Learned estimates of DFT results (not simulated directly):

1. Al2S2BrI (No. 8): ML-r2SCAN with spin–orbit coupling k-linear spin-splitting coefficient of the valence band 0.1156 eV Å
2. KFTeO3 (No. 2): ML-r2SCAN with spin–orbit coupling k-linear spin-splitting coefficient of the valence band 0.0000 eV Å
3. C17H15BrO3 (No. 2): ML-r2SCAN with spin–orbit coupling k-linear spin-splitting coefficient of the valence band 0.0000 eV Å
4. Mg2Tl4CdCoCu2Br12 (R3m): ML-r2SCAN with spin–orbit coupling k-linear spin-splitting coefficient of the valence band 0.0826 eV Å
5. Sr4CoTaO8 (No. 65): ML-r2SCAN with spin–orbit coupling k-linear spin-splitting coefficient of the valence band 0.0000 eV Å
6. K5TlCl6 (No. 12): ML-r2SCAN with spin–orbit coupling k-linear spin-splitting coefficient of the valence band 0.0000 eV Å
7. AgAl5S8 (F-43m): ML-r2SCAN with spin–orbit coupling k-linear spin-splitting coefficient of the valence band 0.1000 eV Å
8. RbNaAl2Cl8 (R-3): ML-r2SCAN with spin–orbit coupling k-linear spin-splitting coefficient of the valence band 0.0000 eV Å
9. Cs2RbInP2 (No. 15): ML-r2SCAN with spin–orbit coupling k-linear spin-splitting coefficient of the valence band 0.0000 eV Å
10. SiB2CS2 (No. 166): ML-r2SCAN with spin–orbit coupling k-linear spin-splitting coefficient of the valence band 0.0000 eV Å
11. Zn5SeTe4 (C2/m): ML-r2SCAN with spin–orbit coupling k-linear spin-splitting coefficient of the valence band 0.0000 eV Å
12. Rb2PbMgBr6 (No. 14): ML-r2SCAN with spin–orbit coupling k-linear spin-splitting coefficient of the valence band 0.0000 eV Å
13. ScH7C10O2F2 (No. 4): ML-r2SCAN with spin–orbit coupling k-linear spin-splitting coefficient of the valence band 0.0381 eV Å
14. AgMgAlTe3 (No. 4): ML-r2SCAN with spin–orbit coupling k-linear spin-splitting coefficient of the valence band 0.2307 eV Å
15. CeCrBO5 (No. 6): ML-r2SCAN with spin–orbit coupling k-linear spin-splitting coefficient of the valence band 0.0744 eV Å
16. C18H54B2P2Si4 (No. 2): ML-r2SCAN with spin–orbit coupling k-linear spin-splitting coefficient of the valence band 0.0000 eV Å